Q: What does ML-DFT-r2SCAN give for Ba4MgSi3 in Pmm2?
A: The B0 is 27.4 GPa.

Q: What does ML-DFT-r2SCAN give for In2La4KN3 in P-62m, no. 189?
A: The B0 is 49.0 GPa.

Task: estimate the ML-DFT-r2SCAN result for Bi2Au2HfZn in I-42d, no. 122.
Answer: B0 85 GPa

Task: estimate the ML-DFT-r2SCAN result for Rh6ScP4 in P-6, no. 174.
Answer: B0 215 GPa